formula  symmetry  case  functional  energy required to interchange two atoms on nearby lattice sites [eV]
Sc4In7Ge6  Im-3m  Ge and In on each other's sites, charge: 0  ML-r2SCAN meta-GGA  0.18
ZnCN2  I-42d  C and N on each other's sites, charge: 0  ML-r2SCAN meta-GGA  2.48
Dy3V2ZnIn3O15  P1, triclinic  In/Dy site exchange, charge: 0  ML-r2SCAN meta-GGA  0.41
Ti5Al2C3 MAX phase  -  Al/Ti site exchange, charge: 0  ML-r2SCAN meta-GGA  3.15
strontium orthosilicate  Pnma, orthorhombic  Sr/Si site exchange, charge: 0  ML-r2SCAN meta-GGA  6.02
Sr3Al2Co2  Immm, orthorhombic  Al/Co site exchange, charge: 0  ML-r2SCAN meta-GGA  0.59
CaCu2Si2  I4/mmm, tetragonal  Si/Cu site exchange, charge: 0  ML-r2SCAN meta-GGA  0.97
Sc4Pd3Ga  R-3m  Ga and Pd on each other's sites, charge: 0  ML-r2SCAN meta-GGA  0.04